Estimated by a model fitted to DFT

LaCd(111) (Pm-3m) covered by silver(111) (Fm-3m)
functional: ML-r²SCAN+rVV10
work of interfacial separation: 2.06 J/m²

thorium oxysulfide (001) (P4/nmm) covered by strontium hafnate (101) (Pnma)
functional: ML-r²SCAN+rVV10
work of interfacial separation: 1 J/m²

manganese phosphorus trisulfide (001) (C2/m) covered by 6H silicon carbide (0001)B
functional: ML-r²SCAN+rVV10
work of interfacial separation: 0.76 J/m²

lanthanum oxychloride (001) (P4/nmm) covered by SrTl(111) (Pm-3m)
functional: ML-r²SCAN+rVV10
remark: this method failed a lab check: work of separation
work of interfacial separation: 0.42 J/m²